We used a machine-learned model to estimate what the named method would give for every value below; these are not calculations or measurements. Some random noise has been added.

At the ML-estimated r2SCAN+rVV10 level, the work of separation (relaxed, with the impurity staying on whichever surface gives the lower energy) for CuAu(101)/Li3PO4(110) (lithiophosphate structure) with Cl at 0.42 monolayer coverage between film and substrate (remark: this method failed a lab check: a work of adhesion's change between two substrates) is 0.44 J/m2.
Next is an extra O atom between lattice sites attached to the SV cluster in silicon (remark: all defects neutral), where ML-estimated HSE06 puts the stepwise interstitial binding energy at 2.6 eV.
Modelling Ag at an interstitial site at the junction of ScZn and Si(001) (remark: an idealized interface) with ML-estimated r2SCAN, one finds that the interface segregation energy is -2.5 eV.
In the case of the NiAs/Ge(001) heterointerface hosting one N atom in place of a host Ge atom (remark: an idealized interface), the segregation energy per dopant atom from ML-estimated r2SCAN is about -2.1 eV.
The dopant segregation energy (best interface site relative to the semiconductor interior, negative if the interface is preferred) obtained with ML-estimated r2SCAN for In on a host lattice site at the interface between NiAs2 and Ge(001) (remark: an idealized interface) is -1.00 eV.
The ML-estimated HSE06 data give the pair binding energy (energy of the isolated neutral defects minus that of the neutral pair) for substitutional B on the Si site and vanadium on the Si sublattice on neighbouring sites in silicon as about 1.6 eV.
In this work, the pair binding strength (energy by which the neutral pair lies below its separate neutral constituents) for the S interstitial in the first coordination shell of Fe substituting for Ge in quartz-type GeO2 at the ML-estimated HSE06 level is 2.8 eV.
The ML-estimated r2SCAN prediction for the dopant segregation energy (best interface site relative to the semiconductor interior, negative if the interface is preferred) of an extra Na atom between lattice sites in the interfacial region of Hf5Ga3 (relaxed from COD 1523286)/SiGe(001) (remark: an idealized interface) is -1.3 eV.
ML-estimated HSE06 pair binding energy for the 1NN complex of one C atom in place of a host S atom with an added B atom on top of the layer in monolayer WS2 (remark: all defects neutral): 3.41 eV.
ML-estimated HSE06 | rutile GeO2 containing the Cl-on-O substitution and one S atom in an interstitial position as nearest neighbours (remark: all defects neutral) | defect-pair binding energy | 0.97 eV
At the ML-estimated HSE06 level, the incremental interstitial binding energy for the defect in Ge (Fd-3m) made by adding a single Mn interstitial to a vacancy with one B on neighbouring lattice sites (remark: all defects neutral) is 4.3 eV.
Note that the ML-estimated HSE06 association energy (energy released on pairing, with all species neutral) for a pair of adjacent defects in LaAlO3 comprising an extra Li atom between lattice sites and the Cd_La substitutional defect is about 5.1 eV.
